formula	space group	theory	onset of direct absorption at 1 per μm [eV]
C10H17N5O5	P21	ML-r²SCAN+rVV10 shifted to the HSE06 gap	5.16
Sr8Ce4Be7CdAs16	C2	ML-r²SCAN+rVV10 shifted to the HSE06 gap	1.26
KBe2(BO3)F2	R32	ML-r²SCAN shifted to the HSE06 gap	8.81
PdMnAu2O6	C2/c	ML-r²SCAN+U shifted to the HSE06 gap	1.35
Ti2NiPtSb2	I-42d	ML-r²SCAN shifted to the HSE06 gap	1.51
Hf2WO4(AsO4)2	Pbcn	ML-r²SCAN shifted to the HSE06 gap	5.86
C16H16VO10S	C2	ML-r²SCAN+rVV10 shifted to the HSE06 gap	3.88
YAu3Se2F16	Cc	ML-r²SCAN shifted to the HSE06 gap	3.48